Output of a DFT surrogate for materials that may not exist:

KNH2 (space group P1) was studied in ML-DFT-r2SCAN, where its mh equals 3.01 m₀.
Rb3YO3 (space group Imma) was studied in ML-DFT-r2SCAN, where its electron effective mass equals 0.50 m₀.
a-SiO2/(Sc,Rb)Ox/a-HfO2 (Sc:Rb = 75:25 in the interlayer) was studied in ML-DFT-r2SCAN (remark: a learned potential made the glass; this method failed a lab check; the HfO2 is largely crystalline), where its gate threshold voltage shift equals -0.677 V.
β-Al0.25Ga1.75O3/β-Al0.75In0.5Ga0.75O3 on β-Al0.75In0.25GaO3(010) was studied in an ML model of a dielectric-dependent hybrid+SOC (remark: this method failed a lab check), where its conduction band offset Ec(β-Al0.75In0.5Ga0.75O3) − Ec(β-Al0.25Ga1.75O3) equals -0.29 eV.